Within ML-r2SCAN, Ba3TeO6 in Fm-3m is found to have an E_form of -2.47 eV/atom.